Output of a DFT surrogate for materials that may not exist (not first-principles results).

Calculations on TaV₄B₁₂S(001) (I-4m2, #119) with ML-r2SCAN yield a vacuum work function of 5.3 eV.